Estimates for ideal, clean interfaces

Q: What does ML-r²SCAN+rVV10 give for a Ti3B4(001)/Fe3Si(100) junction?
A: The work of separation is 4.41 J/m².

Task: estimate the ML-r²SCAN+rVV10 result for a FePt(001)/Lu2Ti2O7(100) junction (remark: this method failed a lab check: work of separation).
Answer: work of separation 1.66 J/m²

Q: What does ML-r²SCAN+rVV10 give for a LiPd(10-11)/Ti2AlN(0001) junction?
A: The work of separation is 3.55 J/m².

Q: What does ML-r²SCAN+rVV10 give for a Na3AgO2(110)/BaSnO3(110) junction?
A: The work of separation is 1.32 J/m².

Q: What does ML-r²SCAN+rVV10 give for P4/mbm Mo3B2(100) on F-43m GaSb(110) (remark: this method failed a lab check: work of separation)?
A: The work of separation is 2.58 J/m².

Q: What does ML-r²SCAN+rVV10 give for a Ti2O(0001)/SiTe2(10-10) junction?
A: The work of separation is 2.97 J/m².

Q: What does ML-r²SCAN+rVV10 give for a VNi3(112)/RuAl(110) junction?
A: The work of separation is 5 J/m².

Task: estimate the ML-r²SCAN+rVV10 result for a TiRu(100)/CuInS2(110) junction (remark: this method failed a lab check: work of separation).
Answer: work of separation 2.56 J/m²

Q: What does ML-r²SCAN+rVV10 give for the Cu(001)/RhSi(001) interface (remark: this method has passed no lab check, and failed one on pairs that react)?
A: The work of separation is 2.86 J/m².

Q: What does ML-r²SCAN+rVV10 give for a WC(10-10)/Ni3Se2(10-11) junction?
A: The work of separation is 2.15 J/m².

Q: What does ML-r²SCAN+rVV10 give for an AuSn(0001)/SiTe2(0001) junction?
A: The work of separation is 1.09 J/m².

Task: estimate the ML-r²SCAN+rVV10 result for the Ce(001)/Nb2C(0001) interface (remark: this method has passed no lab check, and failed one on pairs that react).
Answer: work of separation 3.29 J/m²